Estimated by a model fitted to DFT

Q: What does estimated HSE06 give for niobium replacing a zinc atom next to rhenium at a zinc site in wurtzite ZnO (remark: shallow levels aren't counted)?
A: The E(+5/+4) − E_VBM is 0.79 eV.

Q: What does surrogate HSE06 give for substitutional niobium on the zirconium sublattice paired with tungsten replacing a zirconium atom in monoclinic ZrO2 (remark: shallow levels aren't counted)?
A: The energy of the +3/+2 transition above the valence band top is 2.85 eV.

Task: estimate the ML-estimated HSE06 result for the nearest-neighbour configuration of an interstitial O atom and the Be-on-Hf substitution in HfO2 (space group Pca21) (remark: shallow levels aren't counted).
Answer: -2/-4 level relative to the VBM 2.81 eV

Q: What does surrogate HSE06 give for the nearest-neighbour pair of one Y atom in place of a host Mg atom and the Na interstitial in B1 MgO (remark: shallow levels aren't counted)?
A: The transition level above valence band (+2/+1) is 5.91 eV.

Task: estimate the estimated HSE06 result for Ga on Ge's site next to Zn on Ge's site in diamond-cubic Ge (space group Fd-3m) (remark: shallow levels aren't counted).
Answer: (-1/-2) level measured from the valence band maximum 0.27 eV

Task: estimate the ML-predicted HSE06 result for a vacancy of Si next to interstitial Fe in Si-I (remark: shallow levels aren't counted).
Answer: ε(0/-1) above the valence band maximum 0.81 eV

Q: What does estimated HSE06 give for the Ag-on-Ga substitution adjacent to Hf at a site normally held by Ga in β-Ga2O3 (remark: shallow levels aren't counted)?
A: The location of ε(0/-1) above the valence band edge is 1.54 eV.

Q: What does estimated DFT-HSE06 give for interstitial vanadium complexed with a substitutional B impurity at the Ga site in monoclinic IGZO (space group P2/m) (an ordered alloy) (remark: shallow levels aren't counted)?
A: The transition level ε(2+/+) measured from the VBM is 2.51 eV.

Task: estimate the ML-HSE06 result for a nearest-neighbor pair of a Li interstitial and an extra, interstitial Li atom in zinc-blende SiGe (an ordered alloy) (remark: shallow levels aren't counted).
Answer: +2/0 thermodynamic level (from VBM) 0.93 eV

Task: estimate the estimated HSE06 result for Sn on La's site next to a vacancy of Al in rhombohedral LaAlO3 (remark: shallow levels aren't counted).
Answer: transition level above valence band (+1/-2) 1.01 eV

Task: estimate the estimated HSE06 result for Sr on the Al sublattice as a nearest neighbour of a single F atom replacing O in θ-Al2O3 (remark: shallow levels aren't counted).
Answer: transition level above valence band (0/-2) 6.31 eV

Q: What does estimated HSE06 give for the Ti_Si-Zr_Si complex in β-Si3N4 (remark: shallow levels aren't counted)?
A: The -2/-3 charge-state transition energy above the VBM is 5.52 eV.

Task: estimate the ML-HSE06 result for the nearest-neighbour configuration of the N_O substitutional defect and the Cu-on-Si substitution in α-quartz SiO2 (space group P3221) (remark: shallow levels aren't counted).
Answer: +1/0 charge-state transition energy above the VBM 2.01 eV

Task: estimate the surrogate HSE06 result for the V_O-Li_i complex in bixbyite Sc2O3 (remark: shallow levels aren't counted).
Answer: +1/0 charge-state transition energy above the VBM 4.92 eV

Q: What does estimated HSE06 give for a complex of a Si-for-Be substitution and a vanadium interstitial in wurtzite beryllia (space group P63mc) (remark: shallow levels aren't counted)?
A: The (+4/+3) CTL above the VBM is 3.49 eV.

Task: estimate the ML-HSE06 result for a nearest-neighbor pair of an O_S substitution and Ga in place of one Mo atom in 2H-MoS2 (remark: shallow levels aren't counted).
Answer: location of ε(-2/-3) above the valence band edge 1.11 eV

Q: What does surrogate HSE06 give for Ag occupying one Zr site immediately neighbouring the Te_O substitutional defect in HfZrO4 (space group Pc) (an ordered alloy) (remark: shallow levels aren't counted)?
A: The +3/+1 thermodynamic level (from VBM) is 1.45 eV.

Task: estimate the ML-estimated HSE06 result for the N_O substitutional defect with interstitial Ni as its nearest neighbour in rutile SnO2 (space group P42/mnm) (remark: shallow levels aren't counted).
Answer: +5/+3 charge-state transition energy above the VBM 0.04 eV

Q: What does ML-predicted HSE06 give for the first-neighbour pair formed by Fe at a site normally held by C and one C atom in place of a host Si atom in 3C-SiC (space group F-43m) (remark: shallow levels aren't counted)?
A: The +1/0 charge-state transition energy above the VBM is 1.29 eV.

Q: What does surrogate HSE06 give for the V_Al defect immediately neighbouring the Li-on-Al substitution in wurtzite AlN (remark: shallow levels aren't counted)?
A: The ε(0/-1) referenced to the valence band edge is 1.67 eV.

Task: estimate the estimated HSE06 result for the nearest-neighbour pair of Zn on the Si sublattice and Ge occupying one Si site in hafnon, HfSiO4 (remark: shallow levels aren't counted).
Answer: thermodynamic charge transition level (+1/0) from the valence band 0.55 eV

Q: What does surrogate HSE06 give for a vacancy left by a missing Sb atom with an interstitial F atom as its nearest neighbour in zinc-blende GaSb (space group F-43m) (remark: shallow levels aren't counted)?
A: The ε(0/-2) referenced to the valence band edge is 0.67 eV.

Q: What does estimated HSE06 give for a nearest-neighbor pair of a vacant B site and Ta in place of one B atom in cubic BN (remark: shallow levels aren't counted)?
A: The 0/-1 thermodynamic level (from VBM) is 3.04 eV.

Task: estimate the ML-predicted HSE06 result for the K_Zn-Si_Zn pair in zinc-blende ZnTe (remark: shallow levels aren't counted).
Answer: transition level above valence band (+1/-1) 1.52 eV